ML estimates for materials that may not exist

- AlTa₆GeTe₆Se₆ (P-6m2): ML-r2SCAN+D4 formation energy -0.6 eV per atom
- Os₆Ru₄₅W₄Ca (P-6m2): ML-DFT (r2SCAN) bulk modulus 326 GPa
- uzonite (As₄S₅), N replacing S: ML-r2SCAN+rVV10 with HSE06 band edges (remark: further charges may be stable) transition level above valence band (0/-1) 0.8 eV
- ZnNa₂F₄ (210) surface (Fd-3m): ML-DFT (r2SCAN) ionization energy 6.8 eV
- AlCo₂Te (I4/mmm): ML-DFT (r2SCAN) estimated band gap 0.0 eV
- Sn₂Y₃Si₂ (20-1) surface (C2/m): ML-DFT (r2SCAN) work function 3.5 eV
- TlCsGeS₂ (C2/m): ML-r2SCAN+rVV10 formation energy -0.7 eV per atom
- amorphous Si80Al10La5Mg5 oxide: ML-DFT (r2SCAN) (remark: a learned potential made the glass) formation energy -3.0 eV/atom
- Ge₄Se₃O (110) surface (P-1): ML-r2SCAN+rVV10 ionization energy 5.2 eV
- WMgCa₂O₆ (310) surface (I4/m), from the bulk band edges: ML-DFT (r2SCAN) ionization energy 7.0 eV
- Na₂SiP₅F₁₅ (P2₁/m): ML-r2SCAN+U formation energy -2.6 eV per atom
- PuCeSbO₂ (I4mm): ML-DFT (r2SCAN) plasma frequency 1.8 eV
- AuCsRbSb (010) surface (Pmmn): ML-r2SCAN+rVV10 ionization energy 1.8 eV
- AlCsF₄ (Cmcm): ML-DFT (r2SCAN) electronic permittivity by r2SCAN 2.0
- RbThTeAuS₂ (Cmcm), temperature: 300: ML-r2SCAN+rVV10 mean lattice thermal conductivity with one isotope of each element at 300 K by the Boltzmann equation in r2SCAN 1.3 W/(m K)
- LaYO₃–LaLuO₃ heterointerface grown on BiIn₀.₅Y₀.₅O₃(001): an ML model of a dielectric-dependent hybrid+SOC (remark: this method failed a lab check) electron barrier from the first layer into the second -0.1 eV
- amorphous Si61Ti39 oxide: ML-r2SCAN+rVV10 (remark: a learned potential made the glass) density 2.7 g/cm³
- amorphous Ta59S41 oxide: ML-DFT (r2SCAN) (remark: a learned potential made the glass) estimated gap with tail states 3.4 eV
- RhSi (110) deposited on CeO₂ (110): ML-r2SCAN+rVV10 with HSE06 band edges (remark: this method failed a lab check) electron barrier 0.7 eV
- a-In₂O₃–WO₃–TeO₂ (25.8 mol% In₂O₃, 45.3 mol% WO₃, 28.9 mol% TeO₂): ML-DFT (r2SCAN) (remark: a learned potential made the glass) static dielectric constant 14
- Ni₂Fe₂Nb₈Ge₉ (Pc): ML-DFT (r2SCAN) phonon-limited resistivity at 300 K 110 μΩ cm
- YScO3/Ba0.5Sr0.5Hf0.25Ti0.75O3 on CaSnO3(001): an ML model of a dielectric-dependent hybrid+SOC (remark: this method failed a lab check) electron barrier from the first layer into the second -3.1 eV
- a-Ge₀.₆₆Si₀.₃₄O₀.₅₅N₀.₉₇: ML-r2SCAN+rVV10 (remark: a learned potential made the glass) formation energy -1.1 eV/atom
- KLaC₂O₆ (C2/c), O vacancy: ML-DD-RSH-CAM (remark: further charges may be stable) transition level above valence band (0/-1) 7.8 eV
- Zn₀.₅Mg₀.₅Se–GaAs₀.₅₆₂₅P₀.₄₃₇₅ heterointerface grown on ZnSe(110): ML-HSE06+SOC (remark: this method failed a lab check) hole barrier from the first layer into the second -1.2 eV
- Li₁₂Cs₂S₇ (P2): ML-DFT (r2SCAN) hole mass 1.9 m_e
- S₁₁Si₁₈As₃ (P1), one arsenic and one silicon atom with their lattice sites swapped, charge: 0: ML-DFT (r2SCAN) energy to exchange two nearby atoms 0.2 eV
- LaMoN3 (R3c), (11-20) surface: ML-r2SCAN+rVV10 ionization energy 5.4 eV
- ordered CaSe₀.₅S₀.₅ (P-4m2): ML-r2SCAN+rVV10 bulk modulus 40 GPa
- GeW₂O₇ (P-1): ML-r2SCAN+U estimated band gap 1.0 eV
- Au₄FS₂ (Cmcm), neutral S vacancy, S-rich: ML-DFT (r2SCAN) formation energy 1.1 eV
- P6/mmm YSi2(10-10) on R-3m Sb2Te3(0001): ML-r2SCAN+rVV10 (remark: this method failed a lab check) work of separation 0.4 J/m²